{"formula": "TaMn5Ga2Ni12Ge4", "sg": "I4/mmm", "xc": "ML-r²SCAN", "interband ε2 (2 eV)": 19.0}
{"formula": "Y2Pd2Cu2MnAl", "sg": "P-4m2", "xc": "ML-r²SCAN", "interband ε2 (2 eV)": 10.1}
{"formula": "AgTiS2", "sg": "P6_3/mmc", "xc": "ML-r²SCAN", "interband ε2 (2 eV)": 6.20}
{"formula": "Ca3Cu2Ga", "sg": "Cmmm", "xc": "ML-r²SCAN", "interband ε2 (2 eV)": 6.12}
{"formula": "Mg3Ir7Pd2", "sg": "R-3m", "xc": "ML-r²SCAN", "interband ε2 (2 eV)": 29.2}
{"formula": "La2Rh4ZnNi3", "sg": "P-4m2", "xc": "ML-r²SCAN", "interband ε2 (2 eV)": 23.9}
{"formula": "Ca4NiPt", "sg": "C2/c", "xc": "ML-r²SCAN", "interband ε2 (2 eV)": 10.6}
{"formula": "Fe12NiAl3", "sg": "Pmmm", "xc": "ML-r²SCAN", "interband ε2 (2 eV)": 19.9}
{"formula": "Al5Ru6Co", "sg": "Fmm2", "xc": "ML-r²SCAN", "interband ε2 (2 eV)": 11.6}
{"formula": "Yb3YAs2O9", "sg": "P-3m1", "xc": "ML-r²SCAN", "interband ε2 (2 eV)": 0.85}
{"formula": "ZnNi4Au", "sg": "F-43m", "xc": "ML-r²SCAN", "interband ε2 (2 eV)": 17.7}
{"formula": "Ca4Au3Ga", "sg": "I4/mmm", "xc": "ML-r²SCAN", "interband ε2 (2 eV)": 4.60}
{"formula": "Co6SnSi", "sg": "P4/mmm", "xc": "ML-r²SCAN", "interband ε2 (2 eV)": 20.7}
{"formula": "Ca3Rh2Ga9", "sg": "Immm", "xc": "ML-r²SCAN", "interband ε2 (2 eV)": 22.3}
{"formula": "Mg5PdIn2", "sg": "I4/mmm", "xc": "ML-r²SCAN", "interband ε2 (2 eV)": 15.7}
{"formula": "YNbCAs", "sg": "P-3m1", "xc": "ML-r²SCAN", "interband ε2 (2 eV)": 15.6}